# Values estimated by a neural network for possibly hypothetical materials (not calculations)

[ML-HSE06 with spin–orbit coupling] junction between In₀.₁₂₅Ga₀.₈₇₅As₀.₃₇₅P₀.₆₂₅ and InP (substrate: GaP(001)) (remark: this method failed a lab check): VBO (In₀.₁₂₅Ga₀.₈₇₅As₀.₃₇₅P₀.₆₂₅ relative to InP) = 0.0 eV
[ML-r²SCAN] CrCdInCoS₅ in R3m: static dielectric constant κ = 13
[ML-r2SCAN+rVV10 with HSE06 band edges] Zn₄Te₃Se in P4̄3m, N on the Te site (remark: further charges may be stable): acceptor ionization energy (0/-) = 0.1 eV
[ML-r²SCAN] 41.6Nb₂O₅–35.4La₂O₃–23HfO₂ glass (mol%) (remark: a learned potential made the glass): static dielectric constant ε0 = 23
[an ML model of a dielectric-dependent hybrid with spin–orbit coupling] junction between PbTiO₃ and K₀.₅Ag₀.₅Ta₀.₇₅Sb₀.₂₅O₃ (substrate: SrSnO₃(001)) (remark: this method failed a lab check): VBO (PbTiO₃ relative to K₀.₅Ag₀.₅Ta₀.₇₅Sb₀.₂₅O₃) = 1.1 eV
[ML-RPBE] Co₃F₂Bi₂Ga₄ in P3̄m1, (0001) surface: RPBE-calculated nitrogen adsorption energy ΔE_N* = 1.6 eV
[ML-r²SCAN] BaSb₆P₂Pd₈O₃ in P4̄m2: plasma frequency ωp = 3.4 eV
[ML-r²SCAN] Sc3MnGa3Zn2 in P-62m: enthalpy of formation = -0.5 eV/atom
[ML-r2SCAN+U] RaLaCoO₄ in I4mm: static dielectric constant κ = 22
[ML-GGA-PBEsol] RbTl₈Br in R3m: electrical resistivity at 300 K = 80 μΩ-cm
[ML-r2SCAN+rVV10] Ge₂₅S₇₅ glass (remark: a learned potential made the glass): mass density (ρ) = 2.5 g/cc
[ML-r2SCAN with HSE06 band edges] Ba₂MgN₂ in I4/mmm, missing Ba atom, growth conditions most conducive to defect formation (remark: further charges may be stable): formation energy ΔEf with the Fermi level at the center of the bandgap = 3.3 eV
[ML-r2SCAN+rVV10] Fm-3m GeTe(111) on P-3m1 Ac2O3(01-11) (remark: this method failed a lab check): work of separation per unit area = 0.7 J/m2
[ML-r²SCAN] TcTa on amorphous Al2O3 (remark: a learned potential made the glass): W_sep (unrelaxed) = 2.7 J/m2
[ML-r²SCAN] PrAlSn3 in Cmmm, (131) surface: r2SCAN-calculated fluorine adsorption energy ΔE_F = -1.9 eV
[ML-r2SCAN+rVV10] monolayer GeS on Pt(111): Wad (unrelaxed) = 2.3 J/m2